Machine-learning estimates, not calculations

According to ML-predicted r2SCAN+rVV10, La(001) on VSi2(0001) (C40 type) (remark: this method has passed no lab check, and failed one on pairs that react) has a work of interfacial separation per unit area of 2.6 J/m². According to ML-predicted r2SCAN+rVV10, orthorhombic IrSi(011) deposited on tetragonal Y2BiO2(001) has an interface separation energy of 2.8 J/m².